A fitted model's guesses for real and hypothetical materials.

SrRbKC2O6 (P21); ML-r²SCAN + SOC; valence spin splitting 0.01 meV
Cd5Sc3La2I5O30 (P312); ML-r²SCAN + SOC; valence spin splitting 0.15 meV
Rb2KP2Se12S4 (Cm); ML-r²SCAN + SOC; valence spin splitting 6.89 meV
Ge5Li5N5O2 (P-1); ML-r²SCAN + SOC; valence spin splitting 0.00 meV
CsIn(TeO4)2 (P-3); ML-r²SCAN + SOC; valence spin splitting 0.00 meV
PbLiKCl6 (P63/mmc); ML-r²SCAN + SOC; valence spin splitting 0.00 meV
K3TeF (Pm-3m); ML-r²SCAN + SOC; valence spin splitting 0.00 meV
ScBa2AsO6 (P63mc); ML-r²SCAN + SOC; valence spin splitting 0.00 meV